| Formula | Method | Remark | Conduction band offset Ec(InAs0.25P0.75) − Ec(ZnTe) [eV] |
|---|---|---|---|
| ZnTe/InAsP (P content 75%) heterojunction, strained to InP (001) | ML-HSE06 + spin-orbit coupling | this method failed a lab check | -1.2 |